Estimates for ideal, clean interfaces

Within estimated r2SCAN+rVV10, the KNO3(11-20)/La2O2Te(103) interface is found to have a work of separation W_sep of 0.54 J/m2.